Output of a DFT surrogate (not simulated directly):

crystal & space group & theory & shear modulus of elasticity [GPa] \\
\hline
BaLiHf$_{4}$Si$_{6}$S$_{3}$ & No. 47 & ML-DFT-r2SCAN & 71 \\
Ba$_{3}$IrPb$_{5}$Se$_{6}$O & No. 82 & ML-DFT-r2SCAN & 17 \\
ScMoFePt$_{3}$Ga$_{2}$ & No. 67 & ML-DFT-PBEsol & 68 \\
Ba$_{2}$InPd intermetallic & No. 160 & ML-r2SCAN+rVV10 & 3.9 \\
Th$_{2}$PdPt$_{3}$Rh$_{2}$ intermetallic & No. 115 & ML-DFT-r2SCAN & 62 \\
CsCrH3 & P63/mmc & ML-DFT-r2SCAN & 14 \\
MnTi$_{4}$N$_{5}$ (manganese titanium nitride) & No. 87 & ML-DFT-r2SCAN & 179 \\
Cs$_{6}$TePt$_{2}$Pb$_{2}$O$_{8}$ & No. 5 & ML-r2SCAN+rVV10 & 12 \\